amorphous Hf88Sc9Si3 oxide; ML-r2SCAN+rVV10 (remark: a learned potential made the glass); density 8.88 g/cm³
tetragonal Ga<sub>2</sub>SiO<sub>5</sub> in I4<sub>1</sub>/amd, tetragonal, V<sub>O</sub> migration, ion charge: -2, path: the easiest; ML-HSE06 on a learned potential's paths; migration barrier 0.99 eV